A fitted model's guesses for real and hypothetical materials

- AcSb3As9Pd12Pt3 (C2, monoclinic): ML-r2SCAN Drude plasma frequency 2.82 eV
- Ca2Mg3Ga2Pb2 (P4/nmm, tetragonal): ML-r2SCAN Drude plasma frequency 3.72 eV
- Na2Ag5Zn5 (Pmmm): ML-r2SCAN Drude plasma frequency 6.61 eV
- Ti6TaCo5 (Immm): ML-r2SCAN Drude plasma frequency 3.22 eV
- ordered Hf0.5Zr0.5C (P4/mmm, tetragonal): an ML model of the bands' velocities (r²SCAN, with PBEsol's spin-orbit correction) Drude plasma frequency calculated with r2SCAN 3.18 eV
- Hf2InPd (I-43m): ML-r2SCAN Drude plasma frequency 2.85 eV
- ScAg2Pd (F-43m): ML-r2SCAN Drude plasma frequency 5.49 eV
- La3Y11 (Immm, orthorhombic): ML-r2SCAN Drude plasma frequency 1.82 eV
- Sr8MgPd2 (C2/m, monoclinic): ML-r2SCAN Drude plasma frequency 2.10 eV
- Ca2MgTa2Bi4Se12 (P31m): ML-r2SCAN Drude plasma frequency 1.18 eV
- Zr5In3S (P4132): ML-r²SCAN+rVV10 Drude plasma frequency 1.78 eV
- Nb4Cr2Pd10PtRh4 (C2/m): ML-r2SCAN Drude plasma frequency 2.52 eV
- Co2Nb8Mo (C2/m): ML-r2SCAN Drude plasma frequency 3.48 eV
- LaAlSb3 (I4mm, tetragonal): ML-r2SCAN Drude plasma frequency 5.02 eV
- Ti3PdSc2Zn2Al (Amm2, orthorhombic): ML-r2SCAN Drude plasma frequency 1.97 eV
- Mg2Ir5InSi2 (P4/mbm): ML-r2SCAN Drude plasma frequency 3.78 eV
- CaCu2InS4 (I-42m): ML-r2SCAN Drude plasma frequency 1.77 eV
- Hf3NiRu2 (Cmmm): ML-r2SCAN Drude plasma frequency 4.00 eV
- U6Si2P (P-62m): ML-r2SCAN Drude plasma frequency 1.71 eV
- Y4Sc8Sb9AsP2 (P4/nmm): ML-r²SCAN+rVV10, from the Fermi surface ⟨ω_p⟩ 2.48 eV
- Th3Zr2Sc6CoBi9 (P63mc, hexagonal): ML-r²SCAN+rVV10 Drude plasma frequency 1.90 eV
- Al3In2Si4Au (Pmm2, orthorhombic): ML-r2SCAN Drude plasma frequency 4.47 eV
- Ba6Rh2PdAg (R3, rhombohedral): ML-r2SCAN Drude plasma frequency 2.02 eV
- Mg5AgIn2 (Imm2, orthorhombic): ML-r2SCAN Drude plasma frequency 6.34 eV
- Ti3TaIn2 (P21/c, monoclinic): ML-r2SCAN Drude plasma frequency 1.87 eV
- Fe2AlSe4 (P-3m1, trigonal): ML-r2SCAN Drude plasma frequency 1.36 eV
- ZrUNi9Ge3S19 (C2/m, monoclinic): ML-r²SCAN+rVV10 Drude plasma frequency 0.89 eV
- NiCoSeS3 (P21, monoclinic): ML-r2SCAN Drude plasma frequency 1.68 eV
- ScHfAg2Ir2 (P3m1): ML-r2SCAN Drude plasma frequency 4.06 eV
- Sr3CaCu2 (R-3m): ML-r2SCAN Drude plasma frequency 3.00 eV
- RbCuYSe3 (P21/m, monoclinic): ML-r²SCAN+rVV10 Drude plasma frequency 1.66 eV
- Ni5SnP (P2/m, monoclinic): ML-r2SCAN Drude plasma frequency 3.86 eV